Estimated by a model fitted to DFT

ML-predicted r2SCAN+rVV10 predicts that BaAg5 (0001) on a ScAlO3 (110) substrate (remark: this method failed a lab check: work of separation) has a work of separation of 1.1 J/m^2.
ML-predicted r2SCAN+rVV10 predicts that Mo2C (010) on a PtGe (101) substrate has a work of separation of 3.4 J/m^2.
ML-predicted r2SCAN+rVV10 gives hexagonal Co (0001) on a CuGaS2 (110) substrate (remark: this method failed a lab check: work of separation) a work of separation of 1.8 J/m^2.
ML-predicted r2SCAN+rVV10 predicts that Sb2S3 (101) on a SrWO4 (001) substrate has a work of separation of 0.3 J/m^2.
ML-predicted r2SCAN+rVV10 predicts that P6/mmm TaB2(0001) on Pmmn Cu3Ge(001) has a work of separation of 4 J/m^2.
ML-predicted r2SCAN+rVV10 gives Fm-3m DyH2(111) on P3121 IrGe4(10-11) a work of separation of 1.9 J/m^2.
ML-predicted r2SCAN+rVV10 predicts that BaZrO3 (110) on a MgRh2O4 (100) substrate has a work of separation of 2.7 J/m^2.
ML-predicted r2SCAN+rVV10 gives Mn2Au (110) on a ZnCr2O4 (100) substrate (remark: this method failed a lab check: work of separation) a work of separation of 2.3 J/m^2.